Calculated results with some random noise added

- hafnon, HfSiO4, nearest-neighbor pair of N on the O site and B at a Si site: approximate HSE06 (remark: B_Si–N_O(+1) has rearranged away from the named sites) position of the +1/-1 level above the VBM 2.79 eV